Estimated by a model fitted to DFT

a HfB₂(0001) (P6/mmm)/BaPdS₂(110) (Cmcm) stack was studied in surrogate r²SCAN+rVV10 (remark: this method failed a lab check: work of separation), where its work of separation (WoS) equals 3.2 J/m².
Within surrogate r²SCAN+rVV10, an Y₂C₃(100) (I4̄3d)/CaHI(001) (P4/nmm) stack (remark: this method failed a lab check: work of separation) is found to have a work of separation (WoS) of 0.44 J/m².